Estimates, from a fitted model

Columns: ML-estimated compression modulus [GPa]; ML-estimated highest phonon frequency ω_max [cm⁻¹]; ML-estimated formation enthalpy [eV/at.]; ML-estimated volume per atom [Å³]
Tb2Te5O13 is 60 800 -1.90 14.9
Mg2Ni6 is 133 320 -0.16 12.4
Cd2Si2GeO8 is 126 1000 -2.33 11.6
gadolinium monoxide is 150 290 -3.13 14.8
EuSi3Ni is 95 390 -0.60 17.0
Zr(Mo3O4)2 is 190 670 -1.92 11.7
dibromine pentoxide is 17.1 890 0.03 15.9
LiZn2CdF7 is 78 590 -2.66 11.8